Surrogate-model predictions

formula & space group & case & method & remark & trap level Et − Ev (+/-) [eV] \\
\hline
monoclinic hafnium oxide & P2₁/c, monoclinic & Mo_Hf-Na_Hf pair & estimated HSE06 & shallow levels aren't counted & 1.12 \\